Surrogate-model predictions

Q: What does estimated hybrid DFT (HSE06) give for the complex formed by a magnesium dopant on an indium site and a vanadium interstitial in bixbyite indium(III) oxide (Ia3̄, No. 206)?
A: The binding energy (> 0 is attractive) for Fermi energy at mid-gap is 1.84 eV.

Q: What does ML-hybrid DFT (HSE06) give for the complex formed by a silver dopant on a silicon site and a vanadium dopant on a silicon site in 4H-silicon carbide?
A: The binding energy (> 0 is attractive) for (Ag_Si–vanadium_Si)²⁻ formed from Ag_Si²⁻ + vanadium_Si⁰ is 0.75 eV.

Q: What does surrogate hybrid DFT (HSE06) give for the complex formed by an arsenic dopant on an oxygen site and a gallium dopant on a silicon site in α-quartz silica?
A: The binding energy (> 0 is attractive) for (As_O–Ga_Si)²⁻ formed from As_O⁻ + Ga_Si⁻ is -0.81 eV.

Q: What does ML-estimated hybrid DFT (HSE06) give for the complex formed by a sodium dopant on a boron site and a silicon dopant on a boron site in h-boron nitride (P6₃/mmc, No. 194)?
A: The binding energy (> 0 is attractive) for (Na_B–Si_B)⁻ formed from Na_B²⁻ + Si_B⁺ is 2.31 eV.

Task: estimate the ML-estimated hybrid DFT (HSE06) result for the complex formed by an iron dopant on a gallium site and a germanium dopant on an indium site in IGZO (P2/m, No. 10) (ordered alloy structure).
Answer: binding energy (> 0 is attractive) for (Fe_Ga–Ge_In)⁺ formed from Fe_Ga⁰ + Ge_In⁺ 0.01 eV

Q: What does estimated hybrid DFT (HSE06) give for La on W's site next to interstitial N in 2H-WS2 (P63/mmc)?
A: The binding energy (> 0 is attractive) for (La_W–Nᵢ)⁻ formed from La_W⁻ + Nᵢ⁰ is 0.96 eV.

Q: What does ML-predicted hybrid DFT (HSE06) give for the complex formed by a chlorine interstitial and a lithium interstitial in α-quartz germania?
A: The binding energy (> 0 is attractive) for (Clᵢ–Liᵢ)⁺ formed from Clᵢ⁰ + Liᵢ⁺ is 0.5 eV.

Q: What does surrogate hybrid DFT (HSE06) give for the complex formed by an oxygen dopant on a nitrogen site and a tellurium dopant on a nitrogen site in wurtzite aluminum nitride (P6₃mc, No. 186)?
A: The binding energy (> 0 is attractive) for Fermi energy at the conduction band edge is 1.23 eV.